crystal	symmetry	theory	Drude plasma frequency [eV]
tetragonal Hf2TaLa5B2	P4/mbm	ML-r2SCAN meta-GGA	2.54
monoclinic Pd2Pt6In	C2/m	ML-r2SCAN meta-GGA	3.97
triclinic TaNb5Sn2Mo2Pt6	P1	ML-r2SCAN meta-GGA	2.47
AuPtGe	R-3m	ML-r2SCAN meta-GGA	6.58